Neural-network predictions:

Compound & Symmetry & Functional & Unscreened plasma frequency [eV] \\
\hline
MgIrZnSi & P$\bar{6}$m2 & ML-DFT-r2SCAN & 5.57 \\
ScMg$_4$Au$_{15}$ & P4/mmm & ML-DFT-r2SCAN & 5.97 \\
La3Rh3Sn & Cmcm & ML-DFT-r2SCAN & 2.70 \\
La3Ru2Zn9 & Immm & ML-DFT-r2SCAN & 2.91 \\
La$_2$GaGe$_2$Bi$_6$Rh$_{12}$ & R3 & ML-DFT-r2SCAN & 2.19 \\
Sc$_2$TaPd$_5$Si$_2$ & P4/mbm & ML-DFT-r2SCAN & 3.03 \\
CaAu$_4$Al & Cmcm & ML-DFT-r2SCAN & 5.20 \\
Pd$_2$Rh$_5$GeB$_2$ & P4/mbm & ML-DFT-r2SCAN & 3.67 \\
PdTe$_3$ & Im$\bar{3}$m & ML-r2SCAN+rVV10 & 7.17 \\
VNiAg & Cmcm & ML-DFT-r2SCAN & 3.45 \\
Rh$_2$IrBe$_8$ & Immm & ML-DFT-r2SCAN & 4.85 \\
Ba$_2$PdGa$_4$Ge$_3$ & P$\bar{4}$m2 & ML-DFT-r2SCAN & 3.49 \\